Crystal	Theory	Remark	Result
amorphous Ga0.8Tb0.2O1.5 on GaN	ML-r2SCAN with hybrid band edges	a learned potential made the glass; this method failed a lab check; 4f levels left out	barrier height for electrons going from GaN to Ga<sub>0.8</sub>Tb<sub>0.2</sub>O<sub>1.5</sub> 0.6 eV
amorphous Al0.7B0.3O0.6N0.6 on 4H-SiC	ML-r2SCAN with hybrid band edges	a learned potential made the glass; this method failed a lab check	barrier height for electrons going from 4H-SiC to Al<sub>0.7</sub>B<sub>0.3</sub>O<sub>0.6</sub>N<sub>0.6</sub> 1.1 eV
monolayer MoTe<sub>2</sub> covered by amorphous Mg<sub>0.5</sub>Ti<sub>0.5</sub>O<sub>1.29</sub>N<sub>0.14</sub>	ML-r2SCAN with hybrid band edges	a learned potential made the glass; this method failed a lab check	barrier height for electrons going from MoTe<sub>2</sub> to Mg<sub>0.5</sub>Ti<sub>0.5</sub>O<sub>1.29</sub>N<sub>0.14</sub> 1.2 eV
4H-SiC covered by amorphous Ta<sub>0.7</sub>Al<sub>0.3</sub>O<sub>2.2</sub>	ML-r2SCAN with hybrid band edges	a learned potential made the glass; this method failed a lab check	barrier height for electrons going from 4H-SiC to Ta<sub>0.7</sub>Al<sub>0.3</sub>O<sub>2.2</sub> 0.4 eV
SiGe<sub>3</sub> covered by amorphous Hf<sub>0.8</sub>Si<sub>0.2</sub>O<sub>2</sub>	ML-r2SCAN with hybrid band edges	a learned potential made the glass; this method failed a lab check	barrier height for electrons going from SiGe<sub>3</sub> to Hf<sub>0.8</sub>Si<sub>0.2</sub>O<sub>2</sub> 2.6 eV
amorphous Zr2Nd2O7 on 4H-SiC	ML-r2SCAN with hybrid band edges	a learned potential made the glass; this method failed a lab check; 4f levels left out	barrier height for electrons going from 4H-SiC to Zr<sub>2</sub>Nd<sub>2</sub>O<sub>7</sub> 0.2 eV
4H-SiC covered by amorphous B<sub>0.5</sub>Si<sub>0.5</sub>O<sub>0.39</sub>N<sub>0.91</sub>	ML-r2SCAN with hybrid band edges	a learned potential made the glass; this method failed a lab check	barrier height for electrons going from 4H-SiC to B<sub>0.5</sub>Si<sub>0.5</sub>O<sub>0.39</sub>N<sub>0.91</sub> 2.5 eV
GaN covered by amorphous Ge<sub>0.7</sub>Hf<sub>0.3</sub>O<sub>1.71</sub>N<sub>0.19</sub>	ML-r2SCAN with hybrid band edges	a learned potential made the glass; this method failed a lab check	barrier height for electrons going from GaN to Ge<sub>0.7</sub>Hf<sub>0.3</sub>O<sub>1.71</sub>N<sub>0.19</sub> 1.2 eV
GaN covered by amorphous Sm<sub>0.6</sub>Si<sub>0.4</sub>O<sub>1.7</sub>	ML-r2SCAN with hybrid band edges	a learned potential made the glass; this method failed a lab check; 4f levels left out	barrier height for electrons going from GaN to Sm<sub>0.6</sub>Si<sub>0.4</sub>O<sub>1.7</sub> 2.4 eV
GaN covered by amorphous La<sub>0.8</sub>P<sub>0.2</sub>O<sub>1.7</sub>	ML-r2SCAN with hybrid band edges	a learned potential made the glass; this method failed a lab check	barrier height for electrons going from GaN to La<sub>0.8</sub>P<sub>0.2</sub>O<sub>1.7</sub> 2.4 eV
GaSb covered by amorphous SiO<sub>1.45</sub>N<sub>0.36</sub>	ML-r2SCAN with hybrid band edges	a learned potential made the glass; this method failed a lab check	barrier height for electrons going from GaSb to Si<sub>1</sub>O<sub>1.45</sub>N<sub>0.36</sub> 3.6 eV
monolayer MoS<sub>2</sub> covered by amorphous Zr<sub>0.8</sub>Mg<sub>0.2</sub>O<sub>1.8</sub>	ML-r2SCAN with hybrid band edges	a learned potential made the glass; this method failed a lab check	barrier height for electrons going from MoS<sub>2</sub> to Zr<sub>0.8</sub>Mg<sub>0.2</sub>O<sub>1.8</sub> 2.3 eV